Approximate values from a learned model for known or invented materials:

| Crystal | Space group | System | Functional | Remark | Result |
|---|---|---|---|---|---|
| Mg24Zn3Cu24Ni | P6/mmm | - | ML-r2SCAN | - | ω_p 5.53 eV |
| YPdSi | I41md | - | ML-r2SCAN | - | shear modulus 39.0 GPa |
| (0001) sodium metabismuthate surface | R-3 | - | ML-r2SCAN | - | IP 6.14 eV |
| TaMoN/Si(111) | - | - | ML-r2SCAN with HSE06 band edges | this method failed a lab check | n-SBH 0.51 eV |
| platinic oxide | Pbcn | point defect V_{Pt} | ML-HSE06 | further charges may be stable | (1−/0) acceptor level above the valence band 0.84 eV |
| (001) Cs2Nb3In3Pb2O15 surface | Pm | - | ML-r2SCAN+rVV10 | - | specific surface energy 0.51 J/m2 |
| NbSn2/ZnO(000-1) | - | - | ML-r2SCAN | - | energy per unit interface area -0.18 J/m2 |
| Sc8TlSnTe9 | Cmcm | - | ML-r2SCAN+rVV10 | - | bulk modulus B_0 53 GPa |